| compound | symmetry | system | theory | remark | result |
|---|---|---|---|---|---|
| Y2CuGa2 | P4/mbm | - | ML-r2SCAN | - | E_f -0.6 eV/atom |
| Zn3CaO4 | Cm, no. 8 | Cr_Zn, in the growth that favours it most | ML-r²SCAN with HSE06 band edges | further charges may be stable | formation energy ΔEf with the Fermi level at the center of the bandgap -0.3 eV |
| amorphous Ni-Al-B (24 at.% Al and 24 at.% B, balance Ni) | - | - | ML-r2SCAN | a learned potential made the glass | formation energy E_f -0.3 eV/atom |
| K6Gd2Ge2AuSe9 | P21 | - | ML-r²SCAN+rVV10 and PBEsol | - | total (electronic + ionic) dielectric constant 11 |